Q: What does ML-r2SCAN+rVV10 give for Fm-3m CaTe(100) on P63/mmc NbSe2(0001) (remark: this method failed a lab check)?
A: The separation work is 0.42 J/m^2.

Q: What does ML-r2SCAN+rVV10 give for rock-salt lithium fluoride (100)/cubic indium oxide (110) (remark: this method failed a lab check)?
A: The separation work is 0.76 J/m^2.